ML estimates for real and hypothetical materials

Calculations on the InxGa1−xAs (x = 0.9375)/AlAs1−xSbx (x = 0.5) heterojunction, pseudomorphic on InP(110) with ML-HSE06 with spin–orbit coupling (remark: this method failed a lab check) yield an E_v(In0.9375Ga0.0625As) - E_v(AlAs0.5Sb0.5) of 0.20 eV.
Calculations on crystalline Hf3Ru on amorphous HfO2 with 2 O/nm² between them with ML-r2SCAN meta-GGA (remark: a learned potential made the glass) yield a work per unit area to separate the interface without relaxation of 3.94 J m-2.
Calculations on Ba2MgP2 in Ibam with ML-r2SCAN+rVV10 yield a mean κ_lat at 300 K with no phonon–isotope scattering (r2SCAN phonon BTE) of 2.04 W m-1 K-1.
Calculations on amorphous Ge0.6Ti0.4O2 on monolayer MoS2 with ML-r2SCAN with hybrid band edges (remark: a learned potential made the glass; this method failed a lab check) yield an E_c(Ge0.6Ti0.4O2) - E_c(MoS2) of 1.06 eV.
With ML-r2SCAN with HSE06 band edges, we obtain for the Br_S defect in arsenopyrite-type FeSbS (in the growth environment that most promotes this defect) (remark: further charges may be stable) a ΔH_f (E_F = E_VBM + E_g/2) of 1.74 eV.
Calculations on SmCuTeS in Pbca with ML-G0W0 with spin-orbit coupling (remark: 4f levels left out) yield a predicted band gap of 1.04 eV.
With ML-r2SCAN+rVV10, we obtain for amorphous Al51Co37Hf12 oxide (remark: a learned potential made the glass) a density ρ of 5.06 g cm⁻³.
Calculations on the (041) surface plane of Ba5Ga6 in Cmmm with ML-r2SCAN meta-GGA yield a workfunction of 2.30 eV.